# Properties predicted by machine learning for materials that may not exist (not calculations)

formula	functional	remark	Ec − EF at the interface [eV]
1L-phosphorene/ZrTe2 interface	ML-r2SCAN+rVV10 with HSE06 band edges	this method failed a lab check	1.1
monolayer BiOI on graphite	ML-r2SCAN+rVV10 with HSE06 band edges	this method failed a lab check	-0.1